Estimated by a model fitted to DFT

{"formula": "K3P(0001) covered by hexagonal CuAlO2(11-20)", "xc": "ML-predicted r2SCAN+rVV10", "work of separation [J/m²]": 0.57}
{"formula": "I4/mmm In(001) on I-43d Y2C3(100)", "xc": "ML-predicted r2SCAN+rVV10", "work of separation [J/m²]": 1.64}
{"formula": "NdSb(100) covered by Mo2B(211)", "xc": "ML-predicted r2SCAN+rVV10", "work of separation [J/m²]": 2.2}
{"formula": "Nb2AlC(0001) covered by SrPd2(111)", "xc": "ML-predicted r2SCAN+rVV10", "work of separation [J/m²]": 2.78}
{"formula": "PtIn2(111) covered by TiSi2(021) [Cmcm]", "xc": "ML-predicted r2SCAN+rVV10", "work of separation [J/m²]": 1.82}
{"formula": "BaCu2O2(100) covered by Rh(100)", "xc": "ML-predicted r2SCAN+rVV10", "remark": "this method failed a lab check: work of separation", "work of separation [J/m²]": 1.81}
{"formula": "Li2PdO2(001) covered by Mo(110)", "xc": "ML-predicted r2SCAN+rVV10", "remark": "this method failed a lab check: work of separation", "work of separation [J/m²]": 1.54}
{"formula": "Ru7B3(11-20) covered by YbIn(110)", "xc": "ML-predicted r2SCAN+rVV10", "work of separation [J/m²]": 3.48}
{"formula": "I41/amd WB(001) on Im-3m Fe(110)", "xc": "ML-predicted r2SCAN+rVV10", "work of separation [J/m²]": 5.15}
{"formula": "RuP2(010) covered by Pd3Sn(111)", "xc": "ML-predicted r2SCAN+rVV10", "remark": "this method failed a lab check: work of separation", "work of separation [J/m²]": 2.9}
{"formula": "CaMg2N2(0001) covered by HfTe2(0001)", "xc": "ML-predicted r2SCAN+rVV10", "remark": "this method failed a lab check: work of separation", "work of separation [J/m²]": 0.57}
{"formula": "CaO(100) covered by V(110)", "xc": "ML-predicted r2SCAN+rVV10", "remark": "this method failed a lab check: work of separation", "work of separation [J/m²]": 1.43}
{"formula": "BaCO3(001) covered by Pd7Se4(110)", "xc": "ML-predicted r2SCAN+rVV10", "remark": "this method failed a lab check: work of separation", "work of separation [J/m²]": 0.71}
{"formula": "Li2S(110) covered by TaC(100)", "xc": "ML-predicted r2SCAN+rVV10", "remark": "this method failed a lab check: work of separation", "work of separation [J/m²]": 0.68}
{"formula": "RuP2(010) covered by hexagonal C(0001)", "xc": "ML-predicted r2SCAN+rVV10", "remark": "this method failed a lab check: work of separation", "work of separation [J/m²]": 0.37}
{"formula": "Ccce AuSn4(001) on P63/mmc Zn(0001)", "xc": "ML-predicted r2SCAN+rVV10", "work of separation [J/m²]": 0.98}
{"formula": "GaP(100) covered by Pt(110)", "xc": "ML-predicted r2SCAN+rVV10", "remark": "this method failed a lab check: work of separation", "work of separation [J/m²]": 4.16}
{"formula": "cubic CuI(110) covered by VB(010)", "xc": "ML-predicted r2SCAN+rVV10", "remark": "this method failed a lab check: work of separation", "work of separation [J/m²]": 2.04}
{"formula": "interface between Tl(0001) and BaO-terminated BaSnO3(001)", "xc": "ML-predicted r2SCAN+rVV10", "remark": "this method failed a lab check: a work of adhesion's change between two substrates", "work of separation [J/m²]": 0.59}
{"formula": "Rb2HgO2(101) covered by tetragonal YSi2(001)", "xc": "ML-predicted r2SCAN+rVV10", "remark": "this method failed a lab check: work of separation", "work of separation [J/m²]": 0.61}
{"formula": "Im-3m Fe(110) on P63/mmc Sc2O2S(0001)", "xc": "ML-predicted r2SCAN+rVV10", "remark": "this method failed a lab check: work of separation", "work of separation [J/m²]": 1.46}
{"formula": "ThGe(100) covered by In(110)", "xc": "ML-predicted r2SCAN+rVV10", "work of separation [J/m²]": 1.35}
{"formula": "Fm-3m Co2MnSi(111) on Fm-3m SrF2(111)", "xc": "ML-predicted r2SCAN+rVV10", "remark": "this method failed a lab check: work of separation", "work of separation [J/m²]": 1.12}
{"formula": "SrBi2Ta2O9(100) covered by Sr3Sn2O7(100)", "xc": "ML-predicted r2SCAN+rVV10", "work of separation [J/m²]": 1.41}
{"formula": "TaBO4(110) covered by Cu3Au(100)", "xc": "ML-predicted r2SCAN+rVV10", "remark": "this method failed a lab check: work of separation", "work of separation [J/m²]": 1.29}
{"formula": "Li3N(10-10) covered by CaMnO3(010)", "xc": "ML-predicted r2SCAN+rVV10", "work of separation [J/m²]": 2.88}
{"formula": "ZrPtGe(101) covered by TaGe2(10-11)", "xc": "ML-predicted r2SCAN+rVV10", "work of separation [J/m²]": 2.8}
{"formula": "ZnGa2S4(100) covered by Nb3Si(100)", "xc": "ML-predicted r2SCAN+rVV10", "remark": "this method failed a lab check: work of separation", "work of separation [J/m²]": 2.46}
{"formula": "Ca3VN3(001) covered by FeNi3(111)", "xc": "ML-predicted r2SCAN+rVV10", "remark": "this method failed a lab check: work of separation", "work of separation [J/m²]": 2.08}
{"formula": "P63/mmc TaS2(0001) on P63/mmc NiSb(10-10)", "xc": "ML-predicted r2SCAN+rVV10", "work of separation [J/m²]": 0.57}
{"formula": "Fd-3m Bi2Ir2O7(100) on Cmc21 K2Se3(010)", "xc": "ML-predicted r2SCAN+rVV10", "remark": "this method failed a lab check: work of separation", "work of separation [J/m²]": 1.18}
{"formula": "TiAl3(001) covered by PdHg(110)", "xc": "ML-predicted r2SCAN+rVV10", "work of separation [J/m²]": 2.82}